Surrogate-model predictions for possibly hypothetical materials (not simulated directly):

Compound & Space group & Functional & Estimated band gap [eV] \\
\hline
InAg2Li & Cmcm, No. 63 & ML-r2SCAN meta-GGA & 0.00 \\
Bi4CoLa2 & P-4m2, No. 115 & ML-r2SCAN meta-GGA & 0.00 \\